Output of a DFT surrogate for real and hypothetical materials (not first-principles results).

formula; symmetry; case; theory; result
ZrCl3; C2/m; -; ML-r2SCAN+rVV10; modulus of rigidity 10.9 GPa
Ca2ZnAl; P4/mmm; Zn–Al exchange defect, charge: 0; ML-r²SCAN; total energy change on exchanging the positions of two nearby atoms 0.04 eV